Values estimated by a neural network for known or invented materials (not simulated directly).

| Formula | Space group | Method | Shear modulus [GPa] |
|---|---|---|---|
| FrTlIn2Pb2Br12 | C2/m | ML-r2SCAN+rVV10 | 5.8 |